Estimated by a model fitted to DFT

compound, functional, work of separation [J/m²]
Fd-3m NdMg2(111) on Fm-3m TiN(100), ML-r2SCAN+rVV10, 1.64